Learned estimates of DFT results for possibly hypothetical materials (not calculations).

We ran ML-r²SCAN on amorphous Se70P17Al13 oxide (remark: a learned potential made the glass) and found that its low-frequency dielectric constant is 7.9.
When Ga8H14Cl2N10 (space group P-1) is calculated with ML-r2SCAN+rVV10, the electron effective mass is 0.50 mₑ.
We ran ML-r2SCAN+rVV10 on BaMoCl6 (space group C2/c) and found that its mh* is 6.1 mₑ.
When Ti10Zr15As28N (space group Pm) is calculated with ML-r²SCAN, the predicted band gap is 0.00 eV.
When Sm7Rb3Cs8Ge7Se30 (space group Cm) is calculated with ML-r2SCAN+rVV10, the electron effective mass is 1.00 mₑ.
When Al5Ac2N7 (space group P1) is calculated with ML-r²SCAN, the formation energy is -1.49 eV/atom.
When a tetragonal Ba2TiSi2O8(100)/rhombohedral BaTiF6(01-12) junction, fit 2 is calculated with ML-r2SCAN+rVV10 with HSE06 band edges, the valence band offset ΔEv (positive if lower in the substrate) is 2.18 eV.
When K(110)/rutile-type SiO2(110) is calculated with ML-r2SCAN+rVV10 (remark: this method failed a lab check), the ideal work of separation is 0.99 J m⁻².
When Mg6La2CaSr3O13 (space group Cm) is calculated with ML-r²SCAN, the electron effective mass is 0.83 mₑ.
We ran ML-r²SCAN on MoCr3O12(010) surface (space group P21) and found that its surface energy σ is 0.12 J m⁻².
When amorphous 52.2SiO2-36.7TiO2-11.1Ta2O5 (mol%) is calculated with ML-r²SCAN (remark: a learned potential made the glass), the low-frequency dielectric constant is 9.7.
When Ca3AlInFeGe2 (space group Cmmm) is calculated with ML-r²SCAN, the ħω_p is 2.18 eV.
When the (001) surface of MgBe9Zn2O12 (space group P21/m) is calculated with ML-r2SCAN+rVV10, the ionization potential is 6.26 eV.
We ran ML-r2SCAN+rVV10 with HSE06 band edges on P-6m2 NbN(10-10) on I-42d CuPN2(101) (remark: this method failed a lab check) and found that its n-type SBH is 2.11 eV.
We ran ML-r2SCAN+rVV10 on the (112) surface of La2Rh4GaSn3 (space group P-4m2) and found that its surface energy σ is 1.32 J m⁻².
We ran ML-r2SCAN+rVV10 on two-layer ThLaS6 (remark: this method failed a lab check) and found that its W_sep is 0.319 J m⁻².
When amorphous As3Sb5Te92 is calculated with ML-r2SCAN+rVV10 (remark: a learned potential made the glass), the mass per unit volume is 5.78 g cm⁻³.
When CaGe2(CoO3)2 (space group R-3) is calculated with ML-HSE06 (remark: without LO-TO splitting), the highest Γ-point phonon frequency is 764 cm⁻¹.
When RbK2O (space group P-1) is calculated with ML-r2SCAN+rVV10, the ħω_p is 2.39 eV.
When PtGa16Hf7(211) surface (space group Amm2) is calculated with ML-r²SCAN, the surface energy σ is 1.39 J m⁻².
When Pd6Y2La3Se10 (space group Immm) is calculated with ML-r2SCAN+rVV10, the ħω_p is 1.82 eV.
When amorphous In63W22Te8Si7 oxide is calculated with ML-r2SCAN+rVV10 (remark: a learned potential made the glass), the ΔE_form is -1.99 eV/atom.
When MoV2CaO6 (space group P3c1) is calculated with ML-r2SCAN+U, the incompressibility is 169 GPa.
When AlBaAsO5 (space group P3121) is calculated with ML-r²SCAN, the static relative permittivity is 8.5.
We ran ML-r2SCAN with HSE06 band edges on a sulfur self-interstitial (S_{i}) in ordered Mg0.5Hg0.5S (space group Pmc21) (remark: further charges may be stable) and found that its (0/+) donor level above the valence band is 0.69 eV.
We ran ML-PBEsol on the (113) surface of Ra6SrBi3F8 (space group P4/mmm) and found that its work function Φ is 2.29 eV.
When the Ni3B–6H-SiC(0001) interface is calculated with ML-r2SCAN with HSE06 band edges (remark: this method failed a lab check), the n-type SBH is 1.16 eV.
We ran ML-r2SCAN+rVV10 on EuI2·2H2O (space group C2/c) and found that its formation energy is -1.40 eV/atom.
When Zr15Hf4VFeO39 (space group P1) is calculated with ML-G0W0 with spin-orbit coupling, the predicted band gap is 1.91 eV.
We ran an ML model of a dielectric-dependent hybrid with spin–orbit coupling on the interface of LaxY1−xInO3 (x = 0.5) with LaScO3, coherently strained to (001)-oriented Sr0.5Ca0.5HfO3 (remark: this method failed a lab check) and found that its valence band offset ΔEv (positive if lower in the second layer) is 0.16 eV.
We ran ML-r2SCAN+rVV10 with HSE06 band edges on a tetragonal BaMoO4(112)/tetragonal CuBSe2(110) junction and found that its valence band offset ΔEv (positive if lower in the substrate) is -3.64 eV.
We ran ML-r²SCAN on RhScB(010) surface (space group Cmcm) and found that its ΔE_ads(H2O) at the r²SCAN level is -0.87 eV.